Surrogate-model predictions

estimated r2SCAN+rVV10 predicts that L12 VIr3(110) grown on orthorhombic LaGaO3(001) (remark: this method failed a lab check: work of separation) has an interfacial work of separation of 2.6 J/m².